Machine-learning estimates, not calculations

estimated r2SCAN+rVV10 gives Pm-3m FeNi3(111) on Cmcm CsCuO(110) (remark: this method failed a lab check: work of separation) a work of separation of 0.6 J/m². estimated r2SCAN+rVV10 gives trigonal SnS$_2$(0001) with a rhombohedral Sb(0001) overlayer (remark: this method failed a lab check: work of separation) a work of separation of 0.3 J/m². estimated r2SCAN+rVV10 gives hexagonal Hf(0001) with an orthorhombic ScGe(010) overlayer a work of separation of 2.7 J/m². estimated r2SCAN+rVV10 gives Heusler Co$_2$MnSn(100) with a cubic YB$_6$(111) overlayer a work of separation of 3.3 J/m². estimated r2SCAN+rVV10 predicts that ε-GaSe(0001) with a tetragonal Sr$_2$ZnN$_2$(001) overlayer has a work of separation of 0.4 J/m². estimated r2SCAN+rVV10 predicts that monoclinic ScAl$_3$N$_4$(010) [wurtzite (11-20)] with a monoclinic Pd$_5$B$_2$(100) overlayer (remark: this method failed a lab check: work of separation) has a work of separation of 2.2 J/m². estimated r2SCAN+rVV10 gives Fm-3m Au(100) on C2/c Li3TaO4(001) (remark: this method failed a lab check: work of separation) a work of separation of 0.8 J/m². estimated r2SCAN+rVV10 predicts that tetragonal TiSb$_2$(110) with a cubic ThN(100) overlayer has a work of separation of 1.6 J/m². estimated r2SCAN+rVV10 predicts that orthorhombic AuSn$_4$(001) with a C15 MgCu$_2$(111) overlayer has a work of separation of 2 J/m². estimated r2SCAN+rVV10 predicts that Pm-3m Ni3Si(111) on P63/mmc Re(0001) has a work of separation of 4.9 J/m². estimated r2SCAN+rVV10 gives Sc(0001) on NbO(110) (niobium monoxide structure) (remark: this method has passed no lab check, and failed one on pairs that react) a work of separation of 3.8 J/m². estimated r2SCAN+rVV10 predicts that cubic BaF$_2$(111) with a cubic FeRh(110) overlayer (remark: this method failed a lab check: work of separation) has a work of separation of 0.8 J/m². estimated r2SCAN+rVV10 gives cubic NaF(100) with an orthorhombic NiFe$_2$O$_4$(100) [spinel (110)] overlayer a work of separation of 0.6 J/m². estimated r2SCAN+rVV10 gives P63/mmc C(0001) on P-3m1 SrMg2Sb2(0001) (remark: this method failed a lab check: work of separation) a work of separation of 0.3 J/m². estimated r2SCAN+rVV10 gives hexagonal LaZn$_5$(11-21) with a tetragonal Zr$_2$Ni(110) overlayer a work of separation of 2.9 J/m². estimated r2SCAN+rVV10 predicts that cubic CsAu(100) with a skutterudite IrAs$_3$(100) overlayer has a work of separation of 1.2 J/m². estimated r2SCAN+rVV10 predicts that cubic CuBr(110) with a MoSi2-type TaNi$_2$(001) overlayer (remark: this method failed a lab check: work of separation) has a work of separation of 1.9 J/m². estimated r2SCAN+rVV10 predicts that cubic NbC(100) with a bcc Cr(100) overlayer has a work of separation of 2.7 J/m². estimated r2SCAN+rVV10 predicts that Fm-3m Pb(111) on Pmn21 Cu2MgSiSe4(110) (remark: this method failed a lab check: work of separation) has a work of separation of 0.4 J/m². estimated r2SCAN+rVV10 gives antiperovskite Ti$_3$InN(111) with an antifluorite Rh$_2$P(111) overlayer a work of separation of 3.7 J/m². estimated r2SCAN+rVV10 predicts that hexagonal Ru$_2$B$_3$(10-10) with an orthorhombic Pd$_2$B(010) overlayer has a work of separation of 3.3 J/m². estimated r2SCAN+rVV10 predicts that marcasite-type NiSb$_2$(010) with a fcc Al(100) overlayer has a work of separation of 1.3 J/m². estimated r2SCAN+rVV10 predicts that Fm-3m NdTe(100) on Im-3m W(100) has a work of separation of 2.7 J/m². estimated r2SCAN+rVV10 predicts that B2 ErMg(100) with a rock-salt ThSe(100) overlayer has a work of separation of 1.5 J/m². estimated r2SCAN+rVV10 predicts that C2/m Pt3Si(11-1) on P63/mmc Ti3AlC2(0001) has a work of separation of 5.1 J/m². estimated r2SCAN+rVV10 gives chalcopyrite MgGeP$_2$(101) with a CrB-type NiB(010) overlayer (remark: this method failed a lab check: work of separation) a work of separation of 1.5 J/m². estimated r2SCAN+rVV10 predicts that hexagonal NiSb(10-11) with an AuCu3-type TmIn$_3$(100) overlayer has a work of separation of 2.4 J/m². estimated r2SCAN+rVV10 predicts that hcp Tl(0001) with a hexagonal Ru(10-10) overlayer has a work of separation of 2.6 J/m². estimated r2SCAN+rVV10 gives cubic ZnS(111)A with a fcc Pd(111) overlayer (remark: this method failed a lab check: work of separation) a work of separation of 2 J/m². estimated r2SCAN+rVV10 gives I4/mmm In(101) on P63/m Nb3S4(11-20) a work of separation of 0.8 J/m². estimated r2SCAN+rVV10 gives trigonal Er$_2$O$_2$Se(0001) with a triclinic Te$_3$SeO$_8$(001) overlayer a work of separation of 0.6 J/m². estimated r2SCAN+rVV10 predicts that CuPd(110) on a corundum-structured Al$_2$O$_3$(11−20) substrate (remark: this method failed a lab check: a work of adhesion's change between two substrates) has a work of separation of 1.3 J/m².